Estimates for ideal, clean interfaces

surrogate r²SCAN+rVV10 gives a Pt₂Si₃ (0001)/palladium monosilicide (011) stack a work of separation (WoS) of 2.4 J/m2.
surrogate r²SCAN+rVV10 predicts that a tungsten carbide (101̄0)/MgMoN₂ (0001) stack (remark: this method failed a lab check: work of separation) has a work of separation (WoS) of 2.6 J/m2.
surrogate r²SCAN+rVV10 gives barium fluoride (111) (fluorite structure) covered by barium (110) (remark: this method failed a lab check: a work of adhesion's change between two substrates) an interfacial cleavage energy of 0.4 J/m2.
surrogate r²SCAN+rVV10 gives a dihafnium silicide (101)/cubic zinc sulfide (100) stack (remark: this method failed a lab check: work of separation) a work of separation (WoS) of 2.3 J/m2.
surrogate r²SCAN+rVV10 predicts that a V₃Ge (110)/ZrRu (110) stack has a work of separation (WoS) of 4.5 J/m2.
surrogate r²SCAN+rVV10 predicts that a zirconium digermanide (010)/magnesium germanium nitride (010) stack (remark: this method failed a lab check: work of separation) has a work of separation (WoS) of 2.7 J/m2.
surrogate r²SCAN+rVV10 predicts that Si-terminated ruthenium monosilicide (111) (caesium chloride structure) covered by thallium (0001) (remark: this method has passed no lab check, and failed one on pairs that react) has an interfacial cleavage energy of 1.3 J/m2.
surrogate r²SCAN+rVV10 gives R-3m Y2C(0001) on P42/mnm TiO2(100) (remark: this method failed a lab check: work of separation) a work of separation (WoS) of 2.5 J/m2.